Rough figures, taken from calculations and perturbed at random

zircon, ZrSiO4, complex of substitutional F on the O sublattice and P at a Si site | approximate HSE06 | binding energy for E_F pinned at the valence band's top -1.06 eV
cubic diamond (C), Be on C's site next to interstitial C | approximate HSE06 | binding energy evaluated at the conduction band's bottom -0.12 eV
bulk 2H-WS2, interstitially diffusing Zn, q = 0 | approximate r2SCAN | migration barrier (within the (0 0 1) plane) 1.38 eV
bixbyite In2O3, complex of a Hf_In substitution and N replacing an O atom | approximate HSE06 | binding energy (positive if they attract) (between neutral defects) 0.94 eV
c-Si, C_Si substitution next to a Ni_i interstitial | approximate HSE06 | binding energy, neutral complex from neutral partners -0.66 eV
hexagonal La2O3, vacancy on the La sublattice paired with Ge on the La sublattice at nearest-neighbour distance | approximate HSE06 (remark: the host may rearrange around Ge_La–v_La(0); Ge_La–v_La can rearrange into a lower defect) | ε(0/-2) measured down from the conduction band edge 3.62 eV
bcc elemental tantalum (Im-3m, cubic), vanadium–vacancy pair moving on the Ta sublattice | approximate r²SCAN | barrier to long-range migration in three dimensions 0.42 eV
4H-SiC (P63mc), F_C-V_C pair | approximate HSE06 | ε(+1/0) − E_V 2.1 eV